Surrogate-model predictions

## 4H-SiC (P63mc), C_i-Mn_i pair
ML-estimated HSE06 results
binding energy of the pair in charge state +3: 0.9 eV